Estimates from a network trained on simulations for known or invented materials (not first-principles results).

1. Cu2GeS3 (space group Cc), N on S's site: ML-HSE (remark: further charges may be stable) transition level above valence band (0/-1) 0.04 eV
2. β-Mo₂N(001)/c-BN(100) stack: ML-r²SCAN+rVV10 (remark: this method failed a lab check) work of separation 3.97 J/m²